Estimates for ideal, clean interfaces

SmRh (110)/titanium trialuminide (112)
functional: ML-r2SCAN+rVV10
interfacial work of separation: 2.9 J/m2

Fm-3m Pt(111) on P6/mmm LaCu2(10-10)
functional: ML-r2SCAN+rVV10
interfacial work of separation: 4.1 J/m2

TaRu (101)/Cu2CdSiTe4 (103)
functional: ML-r2SCAN+rVV10
remark: this method failed a lab check: work of separation
interfacial work of separation: 2.4 J/m2

Pnma IrGe(001) on R-3m TlSbTe2(11-20)
functional: ML-r2SCAN+rVV10
remark: this method failed a lab check: work of separation
interfacial work of separation: 1.1 J/m2